These calculated values have been blurred a little, so none is exact

- 4H-SiC [P63mc], Cl on C's site next to P on C's site: approximate hybrid DFT (HSE06) binding energy Eb (positive means attraction) for Cl_C^{••} + P_C^{•} -> (Cl_C-P_C)^{•••} -0.66 eV
- wurtzite aluminium nitride, defect pair of aluminum-site silicon and aluminum-site yttrium: approximate hybrid DFT (HSE06) binding energy Eb (positive means attraction) for Si_Al^{•} + Y_Al^{×} -> (Si_Al-Y_Al)^{•} -0.23 eV
- magnesium monoxide (MgO) [#225], defect pair of magnesium-site gallium and magnesium-site sodium: approximate hybrid DFT (HSE06) binding energy Eb (positive means attraction) for neutral defects 6.54 eV
- alpha-Al2O3 [R-3c], C on O's site next to F on O's site: approximate hybrid DFT (HSE06) binding energy Eb (positive means attraction) for C_O′′ + F_O′ -> (C_O-F_O)′′′ 0.8 eV